Properties predicted by machine learning.

Formula & Space group & Theory & Result \\
\hline
Sc6Cr2S3Se & C2/m & ML-r²SCAN & fraction of incident sunlight absorbed by an opaque specimen 52.8 % \\
triclinic V$_2$CaBa$_2$Si$_4$O$_{14}$ & P1, no. 1 & ML-r2SCAN+U shifted to the HSE06 gap & Abbe number V$_d$ 41.8 \\
trigonal Mg$_6$InW$_3$ & P$\bar{3}$m1, no. 164 & ML-r²SCAN & mean atomic volume 18.9 A^3/atom \\
tetragonal TaFeMn$_2$O$_6$ & P4mm, no. 99 & ML-r2SCAN+U & basal-plane hole effective mass 3.04 m_e \\